Neural-network predictions for possibly hypothetical materials (not calculations)

| Crystal | Symmetry | Theory | Bulk modulus K [GPa] |
|---|---|---|---|
| Y3TlAg4S8O32 | No. 1 | ML-r²SCAN | 40 |